ML-r2SCAN+rVV10 with HSE06 band edges predicts that the Cu (110)/BeS (100) contact, lattice match 2 (remark: this method failed a lab check) has a φBn of 1.82 eV.

ML-DFT-r2SCAN predicts that Sc3CoC4 on 4H-SiC(000-1) has an interfacial energy σ of 1.49 J/m².

ML-DFT-r2SCAN predicts that Li4CoO3 (P-31m) has an estimated band gap of 1.51 eV.

ML-r2SCAN+rVV10 with HSE06 band edges gives the Cr (110)/BiOCl (001) (matlockite structure) interface a φBn of -0.05 eV.